NbIr₃–AlN (101̄0) interface; ML-r2SCAN with HSE06 band edges (remark: this method failed a lab check); Schottky barrier to the conduction band 3.02 eV
amorphous Si54Cu41Al5 oxynitride with 50% N; ML-r2SCAN with HSE06's shift (remark: a learned potential made the glass; this method failed a lab check); predicted Tauc optical gap 3.70 eV
amorphous silicon-arsenic-tellurium-sulfur (17 at.% Si, 43 at.% As, 29 at.% Te and 11 at.% S); ML-r2SCAN+D3 (remark: a learned potential made the glass); predicted band gap (tail states excluded) 1.36 eV
orthorhombic TiGeO₄ (space group No. 65), aluminum atom occupying a titanium lattice site; an ML model of the study of a defect (r2SCAN, against HSE06's band edges) (remark: further charges may be stable); formation energy of the defect with the Fermi level at mid-gap, under growth conditions that favour it 0.43 eV